crystal; space group; theory; hole Fröhlich parameter α_h
NdSmGa2O6; R3c; ML-r2SCAN; 4
barium hydride; P42/mnm; ML-r2SCAN; 2.0
CaMgP2H2O6; P21212; ML-r2SCAN; 10
Zr2N2S; Immm; ML-r2SCAN; 1.1
BiMgO(AsO4); P-1; ML-r2SCAN; 4
MgPt2F6; P21/c; ML-r2SCAN; 4
Sr3TiH5Br5; P21; ML-r2SCAN+rVV10 and r2SCAN; 7
ZnGa2TiO6; R3; ML-r2SCAN; 4
ScY(PO4)2; I-4m2; ML-r2SCAN; 5
KPrSiSe4; P21; ML-r2SCAN+rVV10 and r2SCAN; 2.7
ordered Mg0.25Zn0.75O; Cm; ML-r2SCAN; 2.7
K2Mo3S4; R-3; ML-r2SCAN; 1.6